Neural-network predictions for known or invented materials (not first-principles results):

Fm-3m CaSe(100) on Cmc21 SrBi2Ta2O9(100), fit 2 by ML-r2SCAN+rVV10 (remark: this method failed a lab check) → ideal work of separation 1.1 J/m^2